Rough figures, taken from calculations and perturbed at random

{"compound": "Sc2O3", "space_group": "Ia-3", "system": "Ti_i migration, bixbyite, doubly positive, unpaired electrons: 2", "method": "approximate r2SCAN meta-GGA", "migration barrier (in all three dimensions) [eV]": 1.78}
{"compound": "SiC", "space_group": "P63mc", "system": "Ag_i migration, 4H, singly positive", "method": "approximate r2SCAN meta-GGA", "migration barrier (within the (0 0 1) plane) [eV]": 0.56}